Surrogate-model predictions for materials that may not exist (not simulated directly)

We ran ML-r²SCAN with HSE06 band edges on Ge-site Cr (Cr_Ge) in Na₄GeO₄ (space group P-1, no. 2) (remark: further charges may be stable) and found that its ε(0/−) − E_v is 4.5 eV.

When a Ni-on-Al antisite defect (Ni_Al) in normal spinel NiAl₂O₄ is calculated with ML-DD-RSH-CAM (remark: further charges may be stable), the ε(0/−) − E_v is 2.2 eV.

We ran ML-HSE06 hybrid DFT on a native O interstitial (Oᵢ) in Cu₂MoO₄ (space group Fddd, no. 70) (remark: further charges may be stable) and found that its ε(0/−) − E_v is 0.9 eV.

We ran ML-HSE06 hybrid DFT on Li on Mg's site in MgGeN2 (space group I-42d) (remark: further charges may be stable) and found that its ε(0/−) − E_v is 0.8 eV.